# Machine-learning estimates for known or invented materials (not calculations)

| compound | space group | case | method | remark | result |
|---|---|---|---|---|---|
| orthorhombic K₃Nb₆STe₇Zr | Aea2 | - | ML-r2SCAN meta-GGA | - | bulk modulus 43.8 GPa |
| tetragonal BHO₂ | I-42d | point defect V_H | ML-r²SCAN with HSE06 band edges | further charges may be stable | transition level above valence band (0/-1) 2.41 eV |
| monolayer α-In2Se3 (octahedral In down) on Td-WTe2 | - | - | ML-r²SCAN+rVV10 | - | unrelaxed work of separation 0.27 J/m² |
| C in the Co matrix (T = 600 K) | - | - | ML-r2SCAN meta-GGA | - | free energy of segregation to grain boundaries -0.67 eV |
| hexagonal ErH₃O₃ | P6₃/m | - | ML-HSE06 hybrid DFT | without LO-TO splitting | top optical phonon 3775 cm-1 |
| Cs3LaI6 | P42/m | - | ML-HSE06 hybrid DFT | - | electronic permittivity 3.25 |
| Mg2ZnO3 | Cmc21 | B on Zn's site, in the growth that favours it most | ML-r²SCAN with HSE06 band edges | further charges may be stable | formation energy with Fermi level in mid gap 0.22 eV |
| β-Al0.75Ga1.25O3/β-Al0.75In0.25GaO3 on β-AlGaO3(001) | - | - | an ML model of a dielectric-dependent hybrid with spin–orbit coupling | this method failed a lab check | hole barrier from the first layer into the second -0.09 eV |
| AlN(0001)–VPd₃ interface | - | - | ML-r2SCAN meta-GGA | - | interface energy 1.92 J/m² |
| amorphous Y64Si18P18 oxide | - | - | ML-r2SCAN meta-GGA | a learned potential made the glass | static dielectric constant 12.7 |
| amorphous Si₀.₅₃B₀.₃₁Ba₀.₁₆O₁.₆₈₅ | - | - | ML-r²SCAN with HSE06's shift | a learned potential made the glass; this method failed a lab check | predicted Tauc gap 6.74 eV |
| YTiSi2Pd6W3 | Immm | - | ML-r2SCAN meta-GGA | - | energy of formation -0.48 eV/atom |